Estimated by a model fitted to DFT

Crystal, Method, Remark, Work of separation [J/m²]
P-62m TaN(11-20) on Pmc21 ScAlN2(110) [wurtzite (10-10)], estimated r2SCAN+rVV10, this method failed a lab check: work of separation, 1.79